Surrogate-model predictions

Q: What does ML-HSE06 give for a nearest-neighbor pair of a H_i interstitial and Be at a Mo site in 2H-MoS2?
A: The binding energy (positive if they attract) (Fermi level at mid-gap) is 1.75 eV.

Q: What does estimated HSE06 give for a vacancy on the Si sublattice next to Mg on the Si sublattice in zircon, ZrSiO4?
A: The binding energy (positive if they attract) (Mg_Si(-2) + v_Si(-1) → Mg_Si–v_Si(-3)) is -0.04 eV.

Task: estimate the ML-predicted HSE06 result for N on the O sublattice paired with interstitial Mn at nearest-neighbour distance in monoclinic HfO2 (P21/c).
Answer: pair binding energy at total charge -2 -0.03 eV

Q: What does estimated HSE06 give for the 1NN complex of interstitial Li with Ta substituting for Zn in InGaZnO4 (P2/m) (an ordered alloy)?
A: The binding energy with pair and constituents neutral is -0.25 eV.

Q: What does ML-predicted HSE06 give for a chromium atom at an interstitial site beside a silver atom occupying a silicon site in diamond cubic Si?
A: The binding energy of the 0 complex is 1.41 eV.

Q: What does estimated HSE06 give for Fe substituting for In adjacent to substitutional Zr on the In site in bixbyite In2O3 (Ia-3)?
A: The fixed-charge binding energy for Fe_In(-1) + Zr_In(+1) → Fe_In–Zr_In(0) is 0.51 eV.

Q: What does estimated HSE06 give for As substituting for Hf and Na at an interstitial site side by side in HfSiO4 (I41/amd)?
A: The complex binding energy with E_F at the valence band's top is 0.16 eV.

Task: estimate the surrogate HSE06 result for Cl on N's site next to Ge on B's site in h-BN (P63/mmc).
Answer: binding energy (positive if they attract) (between neutral defects) 3.25 eV